Estimated by a model fitted to DFT

At the estimated r²SCAN+rVV10 level, face-centered cubic Rh(100)/tetragonal Pt<sub>3</sub>Ge(211) shows an ideal work of separation (W<sub>sep</sub>) of 4.13 J/m².